- amorphous Al56Si44 oxynitride with 7% N: an ML model of a learned potential density ρ 2.63 g/cc
- a-Sb-Te-Si-Ga (34 at.% Te, 11 at.% Si and 7 at.% Ga, balance Sb): an ML model of a learned potential density ρ 5.55 g/cc
- a-SiLaON (30.3 at.% Si, 6.2 at.% La, 50.8 at.% O and 12.7 at.% N): an ML model of a learned potential density ρ 3.20 g/cc
- amorphous Cu55Al28Si10Ta7 oxide: an ML model of a learned potential density ρ 3.95 g/cc
- a-Se-Te-As-Ga (30 at.% Te, 17 at.% As and 8 at.% Ga, balance Se): an ML model of a learned potential density ρ 4.85 g/cc
- amorphous As22Sb9Si12Te48Se9: an ML model of a learned potential density ρ 4.93 g/cc
- a-Ge-Se-Ga-Si (21 at.% Se, 8 at.% Ga and 3 at.% Si, balance Ge): an ML model of a learned potential density ρ 4.77 g/cc
- amorphous Si74Al16Y10 oxide: an ML model of a learned potential density ρ 2.53 g/cc